Rough figures, taken from calculations and perturbed at random.

[approximate DFT-r2SCAN] The bulk-to-interface segregation energy ΔE_seg (In0.5Ga0.5As bulk reference) for Cu_i at the In0.5Al0.5As/In0.5Ga0.5As(001) heterointerface (1.44 × 10¹⁴ atoms per square centimeter) is about 0.03 eV.
Note that the approximate DFT-r2SCAN change in band lineup (AlAs minus GaAs) for Al- or Ga-site Sc at the AlAs-on-GaAs(001) interface (1.56 × 10¹⁴ atoms per square centimeter) is about 0.05 eV.
With exchange and correlation described by approximate DFT-HSE06, the binding energy of the complex (isolated defects minus complex) for neutral defects for the Zn(Ga)-V(Ga) associate in monoclinic gallium oxide (remark: Zn_Ga–v_Ga can rearrange into a lower defect; v_Ga can rearrange into a lower defect) is about 1.3 eV.
The value we adopt for the approximate DFT-HSE06 transition level ε(4+/−) measured from the VBM of C on N's site next to Zn on Ga's site in wurtzite GaN (P63mc) is about 0.81 eV.
Note that the approximate r²SCAN with HSE06 band edges p-type barrier height for NbCr2 on GaN(10-10) (remark: this method failed its lab check) is about 2.3 eV.
Next is Y on Ca's site next to Y on Ca's site in CaF2 (Fm-3m) (remark: the host may rearrange around Y_Ca–Y_Ca(-1); the host may rearrange around Y_Ca–Y_Ca(-2)), where approximate DFT-HSE06 puts the transition level ε(−/2−) measured from the VBM at about 9.61 eV.
When interstitial aluminum (Al(i)) diffusion in ordered crystalline IGZO (No. 10, charge state +3) (remark: r2SCAN's barrier changed by +0.46 eV from the smaller supercell to the larger, so it may not be converged in the cell's size; In r2SCAN a form with the displaced host atom further from the guest, or the host further rearranged, lies up to 0.2 eV below the lowest compact form) is treated with approximate DFT-r2SCAN, the migration energy barrier along the [0 1 0] direction is 1.80 eV.
In this work, the transition level ε(2+/0) measured from the VBM for the As(Ge)-Sb(Ge) associate in rutile germanium dioxide at the approximate DFT-r2SCAN level is about 2.1 eV.
The table lists the approximate DFT-HSE06 binding energy of the complex (isolated defects minus complex) for neutral defects for the Be(Al)-Ge(Al) associate in 2H-aluminum nitride as 5.17 eV.
